Surrogate-model predictions

cubic Mo3Ge(100)/orthorhombic BiGaO3(100)
functional: estimated r2SCAN+rVV10
remark: this method failed a lab check: work of separation
work of separation (WoS): 2.3 J/m^2

orthorhombic BaI2(001)/orthorhombic Al4CO4(110)
functional: estimated r2SCAN+rVV10
work of separation (WoS): 0.64 J/m^2